Surrogate-model predictions

2H-WS<sub>2</sub>, complex of Ba replacing W and the vanadium interstitial by ML-predicted DFT-HSE06 (remark: shallow levels aren't counted) -> (0/-) charge transition level below the CBM 0.14 eV
rutile TiO2 in P42/mnm, Re on Ti's site next to a vacancy of Ti by ML-predicted HSE06 (remark: shallow levels aren't counted) -> depth of the -1/-2 level below the CBM 1.07 eV
α-quartz SiO2, nearest-neighbor pair of an extra, interstitial F atom and an As atom occupying an O site by ML-HSE06 (remark: shallow levels aren't counted) -> distance of the +4/+3 level below the conduction band 7.62 eV
c-BN, Na on B's site next to interstitial Cr by estimated HSE06 (remark: shallow levels aren't counted) -> transition level below conduction band (+1/0) 4.59 eV
wurtzite ZnO, 1NN complex of one Li atom in place of a host Zn atom with Be on the Zn sublattice by ML-estimated HSE06 (remark: shallow levels aren't counted) -> CBM-referenced depth of ε(0/-1) 1.91 eV
hafnon, HfSiO4, Si vacancy beside Re on the Hf site by ML-HSE06 (remark: shallow levels aren't counted) -> CBM-referenced depth of ε(-4/-5) 0.51 eV
elemental silicon (Si), pair made of a tellurium substitutional and an interstitial vanadium atom by ML-estimated HSE (remark: shallow levels aren't counted) -> E<sub>CBM</sub> - E(0/+) 0.09 eV
wurtzite AlN, S at a N site next to an extra, interstitial Be atom by estimated HSE06 (remark: shallow levels aren't counted) -> E_C − ε(+1/0) 0.41 eV
monoclinic HfO2, La on Hf's site next to interstitial N by ML-estimated HSE06 (remark: shallow levels aren't counted) -> charge transition level (-1/-2) below the conduction band minimum 2.82 eV
Hf0.5Zr0.5O2 in hafnia's polar orthorhombic form, with Hf and Zr in alternate (001) planes, complex of substitutional Ag on the Zr sublattice and a vacancy on the Hf site by estimated HSE06 (remark: shallow levels aren't counted) -> transition level below conduction band (-5/-6) 3.1 eV
C in Fd-3m, N replacing a C atom paired with Te at a C site by surrogate HSE06 (remark: shallow levels aren't counted) -> +3/+2 transition level relative to the CBM (downward) 4.88 eV
fluorite CaF2, O on F's site next to interstitial K by ML-predicted HSE06 (remark: shallow levels aren't counted) -> distance of the +2/+1 level below the conduction band 7.76 eV
monoclinic ZrO2, phosphorus at a zirconium site beside indium on the zirconium site by ML-estimated HSE06 (remark: shallow levels aren't counted) -> transition level below conduction band (+2/+1) 4.91 eV
bixbyite Sc2O3, nearest-neighbor pair of zinc in place of one scandium atom and silicon on the scandium site by ML-HSE06 (remark: shallow levels aren't counted) -> -2/-4 thermodynamic level below the CBM 0.01 eV
4H-SiC in P63mc, N_i interstitial beside Bi in place of one Si atom by estimated HSE06 (remark: shallow levels aren't counted) -> distance of the +1/0 level below the conduction band 2.06 eV
zinc-blende ZnS in F-43m, Ba on Zn's site next to interstitial F by estimated HSE06 (remark: shallow levels aren't counted) -> ε(0/-1) measured down from the conduction band edge 2.86 eV